Within ML-r2SCAN, the (011) surface plane of BrCa3Gd4NaO28Ta4Ti3 (#1) is found to have a surface energy γ of 1.03 J/m2.